Machine-learning estimates, not calculations

1. Co2Al9(101) (P21/c)/Cu2GeTe3(101) (Imm2) stack: estimated r2SCAN+rVV10 ideal work of separation (W_sep) 1.83 J m-2
2. TiSi2(001) (Cmcm)/SrCaSi(100) (Pnma) stack: estimated r2SCAN+rVV10 (remark: this method failed a lab check: work of separation) ideal work of separation (W_sep) 0.95 J m-2
3. Pm-3m PrHg(100) on P63/mmc La(0001): estimated r2SCAN+rVV10 ideal work of separation (W_sep) 1.91 J m-2
4. Im-3m W(110) on Pnma SrNbO3(101): estimated r2SCAN+rVV10 ideal work of separation (W_sep) 2.75 J m-2